- TlLaTe₂ in C2: ML-evGW0 estimated band gap 1.93 eV
- BaScZrN₃ in P2₁/m: ML-r2SCAN meta-GGA formation energy -1.64 eV per atom
- Y₄In₂Se₉ in Cc: ML-r2SCAN meta-GGA static dielectric constant 16.8
- monolayer BiOBr on Sn(100): ML-r2SCAN+rVV10 with HSE06 band edges (remark: this method failed a lab check) electron barrier -0.33 eV
- Sc17Mo3SnO35F in P1, (001) surface: ML-r2SCAN meta-GGA surface energy 0.88 J/m²
- Na₂TcI₆ in P2₁/c: ML-r2SCAN+rVV10 (remark: without LO-TO splitting) highest zone-center phonon 202 cm⁻¹
- Zr5Al3N5O6 in I41/a: ML-r2SCAN meta-GGA plasma frequency 2.69 eV
- AgPb₄Br₂ClO₉ in Pmmm: ML-r2SCAN+rVV10 hole mass 1.60 m_e
- Tl₆Ga₁₈Co₂Ir₉ in P3: ML-r2SCAN meta-GGA formation energy -0.23 eV per atom
- FeGa₂Se₄ in P-42m, Ga/Fe site exchange, charge: 0: ML-r2SCAN meta-GGA energy to exchange two nearby atoms 0.22 eV
- LiBr·H2O in Cmcm, interstitial Br: ML-r2SCAN with HSE06 band edges (remark: further charges may be stable) transition level above valence band (0/-1) 2.28 eV
- Ba₂YGaTe₅ in Cmc2₁, neutral vacant barium site, Ba-rich conditions: ML-r2SCAN+rVV10 formation energy 6.11 eV